Calculated results with some random noise added

With approximate HSE06, we obtain for the B_Si-F_C associate in 4H-carborundum (space group P63mc) a trap depth Ec − Et (0/2+) of 1.82 eV.